ML estimates for materials that may not exist (not simulated directly)

[ML-r2SCAN] Ta4RhSi (I422): least unscreened plasma energy over polarisations = 2.51 eV
[ML-r2SCAN] Y₃FeSnPd₅ (Cmmm, orthorhombic): least unscreened plasma energy over polarisations = 2.61 eV
[ML-r2SCAN] MoAg₂Au₈ (C2/m, monoclinic): least unscreened plasma energy over polarisations = 3.16 eV
[ML-r2SCAN] SrAgGa2Al (I-4m2): least unscreened plasma energy over polarisations = 4.98 eV
[ML-r2SCAN] Sr₂Mg₃AuGa₄ (P4̄m2, tetragonal): least unscreened plasma energy over polarisations = 4.25 eV
[ML-r2SCAN] MgSc₉Zn₁₆Cu₁₂Ru₂ (Cmcm, orthorhombic): least unscreened plasma energy over polarisations = 2.46 eV
[ML-r2SCAN] Hf2ScSn5Sb5Se (P2/m): least unscreened plasma energy over polarisations = 1.54 eV
[ML-r2SCAN] WPd₁₂ (I4/mmm, tetragonal): least unscreened plasma energy over polarisations = 3.59 eV
[ML-r2SCAN+rVV10] Y₄Ni₂Bi₅ (P2/m, monoclinic): least unscreened plasma energy over polarisations = 2.43 eV
[ML-r2SCAN] Cu₄SnS₄ (Pnma, orthorhombic): least unscreened plasma energy over polarisations = 0.76 eV
[ML-r2SCAN] Zr₁₂TaIn₃ (P4/mmm, tetragonal): least unscreened plasma energy over polarisations = 2.37 eV
[ML-r2SCAN] MgSi₈Ag₈Bi₂Ir₃ (C2/m, monoclinic): least unscreened plasma energy over polarisations = 2.20 eV